YScO3/LaSc0.5Y0.5O3 heterostructure, strained to K0.5Ag0.5Nb0.75Sb0.25O3 (001); an ML model of a dielectric-dependent hybrid with spin–orbit coupling (remark: this method failed a lab check); conduction band discontinuity ΔE_c (positive if higher in LaSc0.5Y0.5O3): -0.05 eV
β-In0.25Ga1.75O3/β-Al1.5In0.5O3 on β-AlGaO3(−201); an ML model of a dielectric-dependent hybrid with spin–orbit coupling (remark: this method failed a lab check); conduction band discontinuity ΔE_c (positive if higher in β-Al1.5In0.5O3): 1.03 eV
KNbO3/KTa0.5Sb0.5O3 heterostructure, strained to LaAl0.5Ga0.5O3 (001); an ML model of a dielectric-dependent hybrid with spin–orbit coupling (remark: this method failed a lab check); conduction band discontinuity ΔE_c (positive if higher in KTa0.5Sb0.5O3): 2.08 eV
β-Ga2O3/β-(Al0.625Ga0.375)2O3 heterostructure, strained to β-Ga2O3 (001); an ML model of a dielectric-dependent hybrid with spin–orbit coupling (remark: this method failed a lab check); conduction band discontinuity ΔE_c (positive if higher in β-Al1.25Ga0.75O3): 1.09 eV
β-(Al0.75Ga0.25)2O3/β-Al0.75In0.5Ga0.75O3 heterostructure, strained to β-Al1.25Ga0.75O3 (001); an ML model of a dielectric-dependent hybrid with spin–orbit coupling (remark: this method failed a lab check); conduction band discontinuity ΔE_c (positive if higher in β-Al0.75In0.5Ga0.75O3): -1.47 eV
β-Al0.75In0.5Ga0.75O3/β-In0.5Ga1.5O3 on β-Ga2O3(001); an ML model of a dielectric-dependent hybrid with spin–orbit coupling (remark: this method failed a lab check); conduction band discontinuity ΔE_c (positive if higher in β-In0.5Ga1.5O3): -0.37 eV
β-(Al0.375Ga0.625)2O3/β-(In0.125Ga0.875)2O3 heterostructure, strained to β-Al1.25In0.25Ga0.5O3 (001); an ML model of a dielectric-dependent hybrid with spin–orbit coupling (remark: this method failed a lab check); conduction band discontinuity ΔE_c (positive if higher in β-In0.25Ga1.75O3): -0.86 eV
PbHf0.75Sn0.25O3/KNbO3 heterostructure, strained to KSbO3 (001); an ML model of a dielectric-dependent hybrid with spin–orbit coupling (remark: this method failed a lab check); conduction band discontinuity ΔE_c (positive if higher in KNbO3): -0.94 eV